Surrogate-model predictions

Task: estimate the surrogate r2SCAN+rVV10 result for A15 Nb$_{3}$Au(111)/fcc lead(111).
Answer: work of separation W$_{sep}$ 2.4 J/m^2

Task: estimate the surrogate r2SCAN+rVV10 result for cubic LaRh$_{2}$(100)/bcc tungsten(110).
Answer: work of separation W$_{sep}$ 4.3 J/m^2

Task: estimate the surrogate r2SCAN+rVV10 result for hexagonal SrPd$_{5}$(0001)/cubic beryllium sulfide (110) (remark: this method failed a lab check: work of separation).
Answer: work of separation W$_{sep}$ 1.4 J/m^2

Task: estimate the surrogate r2SCAN+rVV10 result for a gold(001)/TiO2-terminated barium titanate (001) stack (remark: this method failed a lab check: a work of adhesion's change between two substrates).
Answer: work of separation W$_{sep}$ 1 J/m^2